Neural-network predictions

Ag9MgY2 (space group P4/mmm, no. 123) by ML-DFT-r2SCAN => real permittivity ε′ at 633 nm -10